Machine-learning estimates, not calculations

When P6/mmm NdGa2(0001) on P4/mmm FePt(100) is calculated with ML-predicted r2SCAN+rVV10, the interface separation energy is 4.01 J/m^2.
We ran ML-predicted r2SCAN+rVV10 on P6/mmm TiB2(10-11) on Fd-3m ZnGa2O4(110) (remark: this method failed a lab check: work of separation) and found that its interface separation energy is 1.89 J/m^2.
When P-6m2 NbN(10-10) on C2/m Nb6C5(11-1) is calculated with ML-predicted r2SCAN+rVV10, the interface separation energy is 2.59 J/m^2.
We ran ML-predicted r2SCAN+rVV10 on Fm-3m LaSe(100) on P6/mmm ZrB2(0001) and found that its interface separation energy is 2.72 J/m^2.
When the bcc Nb(111)/trigonal TiSe2(0001) interface is calculated with ML-predicted r2SCAN+rVV10, the interface separation energy is 2.29 J/m^2.
When Fe2P-type Pd2Si(0001) covered by Ce(001) is calculated with ML-predicted r2SCAN+rVV10 (remark: this method has passed no lab check, and failed one on pairs that react), the work of interfacial separation per unit area is 3.25 J/m^2.
We ran ML-predicted r2SCAN+rVV10 on Pmn21 Cu2HgSiS4(010) on Pmn21 Cu2MgSiSe4(010) and found that its interface separation energy is 0.7 J/m^2.
We ran ML-predicted r2SCAN+rVV10 on the monoclinic TaSb2(10-1)/tetragonal Ca4Sb2O(001) interface (remark: this method failed a lab check: work of separation) and found that its interface separation energy is 0.57 J/m^2.